Output of a DFT surrogate for materials that may not exist (not first-principles results):

We ran ML-vdW-DF3-opt2 on rhombohedral As2 Sb1 Sn2 (R3̄m) and found that its E_form is -0.01 eV/atom.
When hexagonal Au1 Nb1 S2 (P6₃/mmc) is calculated with ML-r2SCAN (remark: without LO-TO splitting), the highest optical phonon frequency at Γ is 463 cm-1.
When a Sc₃InN(110) contact on NaBr(100) is calculated with ML-r²SCAN+rVV10 with HSE06 band edges (remark: this method failed a lab check), the n-type SBH is 0.46 eV.
We ran ML-HSE06 on a (001) slab of tetragonal Cu1 In1 S8 V4 (I4̄m2) (from the bulk band edges) and found that its ionization energy is 5.93 eV.